Surrogate-model predictions for real and hypothetical materials:

We ran an ML model of a learned potential on amorphous (Al2O3)0.341(MgO)0.519(Ga2O3)0.141 and found that its density is 3.2 g/cm³.
When amorphous (SiO2)0.41(ZrO2)0.3(HfO2)0.29 is calculated with ML-DFT-r2SCAN (remark: a learned potential made the glass), the static dielectric constant is 12.